Estimated by a model fitted to DFT

When TaB (001) on top of SrAgP (10-10) is calculated with estimated r²SCAN+rVV10 (remark: this method failed a lab check: work of separation), the W_sep is 1.89 J/m2.
When Ru5Si3 (010) on top of Tm (0001) is calculated with estimated r²SCAN+rVV10, the W_sep is 4.25 J/m2.
When P4/nmm LaSF(001) on I4/mmm Ba3In2O6(001) is calculated with estimated r²SCAN+rVV10, the W_sep is 1.12 J/m2.
When Ta3Al2C (100) on top of HfC (100) is calculated with estimated r²SCAN+rVV10, the W_sep is 3.05 J/m2.
When Ag3Sn (100) on top of YPt3 (111) is calculated with estimated r²SCAN+rVV10, the W_sep is 2.65 J/m2.
We ran estimated r²SCAN+rVV10 on a W (110)/HfSi (210) stack (remark: this method has passed no lab check, and failed one on pairs that react) and found that its W_sep is 4.26 J/m2.
When PdSi (011) on top of tetragonal MoO2 (101) is calculated with estimated r²SCAN+rVV10, the W_sep is 1.92 J/m2.
When P63/mmc CuScO2(11-20) on Fm-3m MgSe(100) is calculated with estimated r²SCAN+rVV10, the W_sep is 0.97 J/m2.
When MgPd (100) on top of HfSi (001) is calculated with estimated r²SCAN+rVV10, the W_sep is 3.37 J/m2.
When I4/mmm In(110) on I-4 InPS4(100) is calculated with estimated r²SCAN+rVV10 (remark: this method failed a lab check: work of separation), the W_sep is 0.57 J/m2.
When an AgMg (110)/BaWO4 (101) stack is calculated with estimated r²SCAN+rVV10 (remark: this method failed a lab check: a work of adhesion's change between two substrates), the W_sep is 0.47 J/m2.
When P63/mmc PtSb(10-10) on Fd-3m LiZn(111) is calculated with estimated r²SCAN+rVV10, the W_sep is 1.61 J/m2.